Crystal, Method, Remark, Ideal work of separation with unrelaxed surfaces [J/m2]
Pt₃Co gate electrode on HfO₂, ML-r2SCAN meta-GGA, a learned potential made the glass, 1.67